Surrogate-model predictions

{"compound": "Fm-3m NdTe(100) on I-42m Zr3GeO8(001)", "method": "ML-r2SCAN+rVV10", "remark": "this method failed a lab check: work of separation", "work of separation [J/m²]": 1.46}
{"compound": "V3B2(201) (P4/mbm)/In(110) (I4/mmm)", "method": "ML-r2SCAN+rVV10", "work of separation [J/m²]": 2.34}
{"compound": "Pd3Sn(111) (Pm-3m)/CuAl2(110) (I4/mcm)", "method": "ML-r2SCAN+rVV10", "work of separation [J/m²]": 3.06}
{"compound": "PdSi(011) (Pnma)/Hf2S(0001) (P6_3/mmc)", "method": "ML-r2SCAN+rVV10", "work of separation [J/m²]": 4.13}